## MoPt₂Si₃/boron phosphide (001) contact
ML-r2SCAN with HSE06 band edges results
remark: this method failed a lab check
electron barrier height: 1.3 eV

## MgAu on SiGe(001)
ML-r2SCAN with HSE06 band edges results
remark: this method failed a lab check
electron barrier height: 0.7 eV

## Ti₃Rh₅/zinc selenide (001) contact
ML-r2SCAN with HSE06 band edges results
remark: this method failed a lab check
electron barrier height: 1.2 eV

## TaPt₃/c-BN(110) contact
ML-r2SCAN with HSE06 band edges results
remark: this method failed a lab check
electron barrier height: 3.1 eV

## AuIn₂/c-BN(110) contact
ML-r2SCAN with HSE06 band edges results
remark: this method failed a lab check
electron barrier height: 2.0 eV

## purple plague/zinc sulfide (110) contact
ML-r2SCAN with HSE06 band edges results
remark: this method failed a lab check
electron barrier height: 1.3 eV

## PtPb₄/silicon(110) contact
ML-r2SCAN with HSE06 band edges results
remark: this method failed a lab check
electron barrier height: 0.7 eV

## TaRu/cadmium telluride (110) contact
ML-r2SCAN with HSE06 band edges results
remark: this method failed a lab check
electron barrier height: 0.0 eV

## dicalcium nitride/4H-SiC(0001̄) contact
ML-r2SCAN with HSE06 band edges results
remark: this method failed a lab check
electron barrier height: 2.9 eV

## platinum silicide/gallium nitride (0001̄) contact
ML-r2SCAN with HSE06 band edges results
remark: this method failed a lab check
electron barrier height: 0.7 eV

## RuZn₃/AlGaN₂(0001) contact
ML-r2SCAN with HSE06 band edges results
remark: this method failed a lab check
electron barrier height: 1.9 eV

## ZrBi/zinc telluride (110) contact
ML-r2SCAN with HSE06 band edges results
remark: this method failed a lab check
electron barrier height: 1.0 eV

## ZrMo₂/AlGaN₂(0001) contact
ML-r2SCAN with HSE06 band edges results
remark: this method failed a lab check
electron barrier height: 1.1 eV

## Hf₅Ga₃/InGaP₂(001) contact
ML-r2SCAN with HSE06 band edges results
remark: this method failed a lab check
electron barrier height: 0.8 eV

## Mg5Ga2 on Si(001)
ML-r2SCAN with HSE06 band edges results
remark: this method failed a lab check
electron barrier height: 0.3 eV

## Zr5Te4 on β-Ga2O3(001)
ML-r2SCAN with HSE06 band edges results
remark: this method failed a lab check
electron barrier height: -0.1 eV